Properties predicted by machine learning for possibly hypothetical materials.

ZrPdAs (P63/mmc) | ML-r2SCAN (remark: without LO-TO splitting) | highest phonon wavenumber at q = 0 (without LO–TO splitting): 231 cm⁻¹
K3LaN2 (Ia-3) | ML-PBE0 | E_f: -0.24 eV/atom
crystalline AgZrC2 on amorphous ZrO2 with 7 O/nm² between them | ML-r2SCAN (remark: a learned potential made the glass) | unrelaxed Wad: 3.01 J m-2
orthorhombic zinc germanium nitride (010)/cubic Ca3SnO (100) junction | ML-r2SCAN+rVV10 (remark: this method failed a lab check) | separation work: 1.62 J m-2